Surrogate-model predictions

MnSb(10-11) (P63/mmc)/TeO2(100) (P41212) stack
functional: ML-r2SCAN+rVV10
remark: this method failed a lab check: work of separation
work of separation (WoS): 1.21 J m⁻²

W(110) (Im-3m)/MgGeO3(11-1) (C2/c) stack
functional: ML-r2SCAN+rVV10
remark: this method failed a lab check: work of separation
work of separation (WoS): 2.01 J m⁻²

Sb(0001) coating on FeSi-type RhSi(110)
functional: ML-r2SCAN+rVV10
remark: this method has passed no lab check, and failed one on pairs that react
interfacial cleavage energy: 0.93 J m⁻²

WN(0001) (P-6m2)/Er2O2Se(0001) (P-3m1) stack
functional: ML-r2SCAN+rVV10
remark: this method failed a lab check: work of separation
work of separation (WoS): 2.51 J m⁻²

PtSi(011) (Pnma)/Ta2O5(111) (C2/c) stack
functional: ML-r2SCAN+rVV10
remark: this method failed a lab check: work of separation
work of separation (WoS): 1.24 J m⁻²

LaMg2(100) (Fd-3m)/Na3Sb(0001) (P63/mmc) stack
functional: ML-r2SCAN+rVV10
remark: this method failed a lab check: work of separation
work of separation (WoS): 0.87 J m⁻²

PtCoO2(01-12) (R-3m)/CuGaSe2(110) (I-42d) stack
functional: ML-r2SCAN+rVV10
remark: this method failed a lab check: work of separation
work of separation (WoS): 0.78 J m⁻²

P6222 TaGe2(0001) on I4/mcm KInTe2(110)
functional: ML-r2SCAN+rVV10
remark: this method failed a lab check: work of separation
work of separation (WoS): 1.12 J m⁻²

W5Si3(110) (I4/mcm)/TaP(001) (I41md) stack
functional: ML-r2SCAN+rVV10
work of separation (WoS): 5.25 J m⁻²

Pna21 BiInO3(100) on Fm-3m K2Te(110)
functional: ML-r2SCAN+rVV10
work of separation (WoS): 0.85 J m⁻²

Im-3m Ta(100) on I4/mmm Bi2O2Se(103)
functional: ML-r2SCAN+rVV10
remark: this method failed a lab check: work of separation
work of separation (WoS): 3.24 J m⁻²

Pm-3m HoTl(110) on R-3m Y2C(0001)
functional: ML-r2SCAN+rVV10
work of separation (WoS): 2.02 J m⁻²